A dilute Ti dopant in Mn (space group P4₁32, #213) was studied in ML-r2SCAN meta-GGA, where its heat of solution from its element equals -0.20 eV.
Within ML-r2SCAN meta-GGA, a dilute Ge dopant in Cu (space group P6₃/mmc, #194) is found to have a heat of solution from its element of 0.01 eV.
A dilute Ga dopant in bcc Mo was studied in ML-r2SCAN meta-GGA, where its heat of solution from its element equals -0.22 eV.
Within ML-r2SCAN+rVV10, a dilute Ge dopant in P (space group Cmce, #64) is found to have a heat of solution from its element of 0.67 eV.